{"compound": "BiMg23Y6", "space_group": "#225", "method": "ML-r2SCAN meta-GGA", "volume [A^3/atom]": 24.9}